Calculated results with some random noise added

| formula | space group | system | method | remark | binding energy E_b (neutral pair from neutral constituents, positive means attraction) [eV] |
|---|---|---|---|---|---|
| alpha-quartz SiO2 | P3221 | Mg on Si's site next to N on O's site | approximate hybrid DFT (HSE06) | Mg_Si–N_O can rearrange into a lower defect; the host may rearrange around Mg_Si(0) | 2.82 |